ML estimates for possibly hypothetical materials

Crystal	Symmetry	Method	Maximum squared thickness-shear coupling factor [%]
CuCd<sub>2</sub>TeO<sub>6</sub>	P1, no. 1	ML-r²SCAN and HSE06	13
In2Bi4O9	C2	ML-r2SCAN meta-GGA	11
Al<sub>7</sub>Zn<sub>4</sub>BiTe<sub>12</sub>S<sub>4</sub>	P3, no. 143	ML-r²SCAN+rVV10 and r²SCAN	1
Pu<sub>3</sub>Mn<sub>3</sub>Mo<sub>2</sub>O<sub>16</sub>	P1, no. 1	ML-r²SCAN+U and HSE06	3